Machine-learning estimates, not calculations

Within ML-predicted r2SCAN+rVV10, tetragonal Zr3Te (110) on top of antifluorite Na2Te (110) (remark: this method failed a lab check: work of separation) is found to have a work of separation of 1.21 J/m^2.
Within ML-predicted r2SCAN+rVV10, cubic HfW2 (111) on top of rhombohedral PtTe (0001) is found to have a work of separation of 2.76 J/m^2.
L12 VRh3 (100) on top of tetragonal Hf5Te4 (110) was studied in ML-predicted r2SCAN+rVV10, where its work of separation equals 2.61 J/m^2.
cubic TmAu (100) on top of 413 MAX phase AlTi4N3 (0001) was studied in ML-predicted r2SCAN+rVV10, where its work of separation equals 3.7 J/m^2.
VC (001) (rock salt type) with a K (110) overlayer was studied in ML-predicted r2SCAN+rVV10 (remark: this method has passed no lab check, and failed one on pairs that react), where its work of separation equals 0.84 J/m^2.
CsCl-type LiTl (111) on top of rhombohedral Sb (0001) was studied in ML-predicted r2SCAN+rVV10, where its work of separation equals 0.72 J/m^2.
antifluorite Ir2P (100) on top of cubic YPo (100) was studied in ML-predicted r2SCAN+rVV10, where its work of separation equals 3.06 J/m^2.
tetragonal Ti3Ge (110) on top of fcc Au (111) was studied in ML-predicted r2SCAN+rVV10, where its work of separation equals 3.12 J/m^2.